| formula | space group | case | theory | formation energy [eV] |
|---|---|---|---|---|
| Na4Y3ScS8 | R-3m | neutral S vacancy, S-rich | ML-DFT (r2SCAN) | 5.0 |
| AuCu | Pm-3m | neutral Au vacancy, Au-rich | ML-DFT (r2SCAN) | 0.8 |
| SrMnTe₂ | P-4m2, No. 115 | neutral tellurium vacancy (V_Te), in the tellurium-rich limit | ML-r²SCAN+rVV10 | 3.7 |
| Cu3NbTe3S | R3m | neutral Cu vacancy, Cu-rich | ML-r²SCAN+rVV10 | 0.9 |
| Cu₄OF₆ | P1, No. 1 | neutral fluorine vacancy (V_F), in the fluorine-rich limit | ML-DFT (r2SCAN) | 3.2 |
| Ca6As2Te3 | C2/m | neutral Te vacancy, Te-rich | ML-r²SCAN+rVV10 | 4.3 |
| Ba₃Ra₃Te₂O₁₂ | R-3, No. 148 | neutral oxygen vacancy (V_O), in the oxygen-rich limit | ML-r²SCAN+rVV10 | 3.5 |
| CuMoTeO₆ | P2₁2₁2, No. 18 | neutral molybdenum vacancy (V_Mo), in the molybdenum-rich limit | ML-r²SCAN+U+rVV10 | 9.9 |
| Ba2SrTeO6 | R-3 | neutral O vacancy, O-rich | ML-hybrid DFT (HSE06) | 3.8 |
| Pd₂Ga | P4/mmm, No. 123 | neutral palladium vacancy (V_Pd), in the palladium-rich limit | ML-DFT (r2SCAN) | 1.4 |
| MnAlSi | P2₁/m, No. 11 | neutral aluminum vacancy (V_Al), in the aluminum-rich limit | ML-DFT (r2SCAN) | 2.1 |
| Li2NiSn3O8 | R-3m | neutral O vacancy, O-rich | ML-r²SCAN+U | 4.4 |
| Co₂VMn | Fm-3m, No. 225 | neutral manganese vacancy (Vac_Mn), in the manganese-rich limit | ML-DFT (r2SCAN) | 2.5 |
| Er₄Hf₅Ti₃Cd₂Sb₂Pt₆ | Imm2, No. 44 | neutral erbium vacancy (V_Er), in the erbium-rich limit | ML-DFT (r2SCAN) | 3.1 |
| GaSc₇O₁₂ | R-3, No. 148 | neutral oxygen vacancy (V_O), in the oxygen-rich limit | ML-DFT (r2SCAN) | 6.1 |
| CaMgAu6 | Pmm2 | neutral Ca vacancy, Ca-rich | ML-DFT (r2SCAN) | 3.1 |
| Ca₂Rh₃Sn₉ | C2/c, No. 15 | neutral tin vacancy (V_Sn), in the tin-rich limit | ML-DFT (r2SCAN) | 0.9 |
| Bi₂Ge₃N₆ | R3m, No. 160 | neutral germanium vacancy (V_Ge), in the germanium-rich limit | ML-r²SCAN+rVV10 | 3.3 |
| cubic Mg₃Sb₂ | - | neutral magnesium vacancy (V_Mg), in the magnesium-rich limit | ML-DFT (r2SCAN) | 2.9 |
| BaY2In3 | P4/mmm | neutral Ba vacancy, Ba-rich | ML-DFT (r2SCAN) | 1.6 |
| ZnAlSbS | R3m, No. 160 | neutral zinc vacancy (V_Zn), in the zinc-rich limit | ML-DFT (r2SCAN) | 1.5 |
| IrAuIn₂ | P4₂/mnm, No. 136 | neutral gold vacancy (V_Au), in the gold-rich limit | ML-r²SCAN+rVV10 | 0.7 |
| SrAcCaAsO₆ | P4₂/mmc, No. 131 | neutral oxygen vacancy (V_O), in the oxygen-rich limit | ML-DFT (r2SCAN) | 4.4 |
| RaSnO₃ | R-3m, No. 166 | neutral oxygen vacancy (V_O), in the oxygen-rich limit | ML-DFT (r2SCAN) | 4.3 |
| Cs2Rb4Be2O5 | C2/m | neutral O vacancy, O-rich | ML-DFT (r2SCAN) | 5.4 |
| Ba2Mg2TiP4 | P42/mcm | neutral Ba vacancy, Ba-rich | ML-DFT (r2SCAN) | 5.2 |
| ZrNbSe | P4/nmm, No. 129 | neutral selenium vacancy (V_Se), in the selenium-rich limit | ML-r²SCAN+rVV10 | 4.1 |
| AlGaAs₂ | Pm-3, No. 200 | neutral aluminum vacancy (V_Al), in the aluminum-rich limit | ML-r²SCAN+rVV10 | 3.7 |
| Hf₂NbZnN₂ | R-3m, No. 166 | neutral zinc vacancy (V_Zn), in the zinc-rich limit | ML-DFT (r2SCAN) | 1.8 |
| CsRbPdTeO₅ | Pmmn, No. 59 | neutral oxygen vacancy (V_O), in the oxygen-rich limit | ML-r²SCAN+rVV10 | 2.1 |
| Na2Nb2V2O11 | P-1 | neutral O vacancy, O-rich | ML-DFT (r2SCAN) | 3.8 |
| Na₁₀Li₂Ag₃P₅ | R-3c, No. 167 | neutral silver vacancy (V_Ag), in the silver-rich limit | ML-r²SCAN+rVV10 | 1.5 |